Output of a DFT surrogate for materials that may not exist (not calculations).

When amorphous Nb0.9Zr0.1O2.45/monolayer MoS2 is calculated with ML-r2SCAN with hybrid band edges (remark: a learned potential made the glass; this method failed a lab check), the conduction band offset E_c(insulator) − E_c(semiconductor) is 0.45 eV.
When P63/mmc BN(0001) on Pmc21 InGaN2(100) [wurtzite (11-20)] is calculated with ML-r2SCAN+rVV10 (remark: this method failed a lab check), the W_sep is 0.46 J/m2.
When rhombohedral Hf8Sc8Sn7B24W [R3m] is calculated with ML-r2SCAN, the ΔE_f is -0.82 eV per atom.
We ran ML-r2SCAN+rVV10 on cubic FeNi3(110) deposited on rhombohedral TlErS2(0001) (remark: this method failed a lab check) and found that its W_sep is 1.09 J/m2.